Machine-learning estimates, not calculations

{"compound": "germanium", "system": "C on Ge's site next to interstitial Be", "method": "surrogate HSE06", "complex binding energy with E_F at the valence band's top [eV]": 0.18}
{"compound": "wurtzite ZnO", "space_group": "P6₃mc, #186", "system": "complex of the vanadium interstitial and an In atom occupying a Zn lattice site", "method": "estimated DFT-HSE06", "remark": "shallow levels aren't counted", "(+3/+2) charge transition level above the VBM [eV]": 1.38}
{"compound": "ZrO2", "space_group": "P42/nmc", "system": "interstitial Ar diffusion, tetragonal, charge 0", "method": "estimated r2SCAN", "activation energy for migration [eV]": 1.28}
{"compound": "zinc-blende GaAs", "system": "Re on Ga's site next to Te on As's site", "method": "ML-estimated HSE06", "binding energy for E_F pinned at the conduction band's bottom [eV]": 0.61}